ML estimates (not first-principles results):

tetragonal Ag3Ni2F7 (I4/mmm, #139)
functional: ML-r²SCAN+U
mean electron mass: 0.48 m_e

KTa0.5Sb0.5O3/NaTaO3 interface (substrate: SrTiO3(001))
functional: an ML model of a dielectric-dependent hybrid + SOC
remark: this method failed a lab check
electron barrier from the first layer into the second: -0.75 eV